Machine-learning estimates for real and hypothetical materials (not calculations)

Within ML-DFT-r2SCAN, the (2-1-11) face of MoAlGe (molybdenum aluminum germanide) (P3212) is found to have an adsorption energy of O by r2SCAN of -1.31 eV.
intermetallic MgV2Pd4(101) (I4/mmm) was studied in ML-DFT-r2SCAN, where its adsorption energy of O by r2SCAN equals -1.71 eV.
intermetallic Cu2Zn5(010) (C2/c) was studied in ML-RPBE, where its adsorption energy of S by RPBE equals -0.89 eV.
Within ML-RPBE, intermetallic CoRh3Au2(0001) (P-3m1) is found to have an adsorption energy of H by RPBE of 0.16 eV.
Within ML-DFT-r2SCAN, the (10-11) face of Ba2Au6SnSi (barium gold tin silicide) (R-3m) is found to have an adsorption energy of H by r2SCAN of -0.14 eV.
Pb2GaSbO6(100) (I4/m) was studied in ML-DFT-r2SCAN, where its adsorption energy of CO by r2SCAN equals -0.58 eV.
The (010) face of YMgSe (yttrium magnesium selenide) (Cmcm) was studied in ML-RPBE, where its adsorption energy of H by RPBE equals -0.25 eV.
Within an ML model of the study of adsorption in HSE06+D4 (starting from r2SCAN+rVV10's structures), intermetallic Hf5ZrFe6(100) (Cmmm) is found to have an adsorption energy of NH3 by HSE06+D4 of -1.36 eV.
The (111) face of SnRh3Si (tin rhodium silicide) (Pm-3m) was studied in ML-DFT-r2SCAN, where its adsorption energy of NH3 by r2SCAN equals -0.98 eV.
Within ML-RPBE, the (114) face of Ce3Ni4Si4 (cerium nickel silicide) (Immm) is found to have an adsorption energy of H by RPBE of -0.62 eV.
The (11-23) surface of Sr2Mg3In (R-3m) was studied in an ML model of the study of adsorption in HSE06+D4 (starting from r2SCAN+rVV10's structures), where its adsorption energy of CO by HSE06+D4 equals -1.15 eV.
The (110) face of AlAs (aluminum arsenide) (F-43m) was studied in an ML model of the study of adsorption in HSE06+D4 (starting from r2SCAN's structures), where its adsorption energy of S by HSE06+D4 equals -0.19 eV.
intermetallic YCa8Ir5(20-1) (C2/m) was studied in ML-RPBE, where its adsorption energy of H by RPBE equals -0.66 eV.
The (001) surface of Ta5WCrC5 (P4/nmm) was studied in ML-DFT-r2SCAN, where its adsorption energy of H by r2SCAN equals -0.08 eV.
intermetallic MnCo(110) (Pm-3m) was studied in ML-RPBE, where its adsorption energy of CO by RPBE equals -1.79 eV.
Within an ML model of the study of adsorption in HSE06 (starting from r2SCAN's structures), intermetallic Zn6CuAl(105) (P4/mmm) is found to have an adsorption energy of O by HSE06 of -0.38 eV.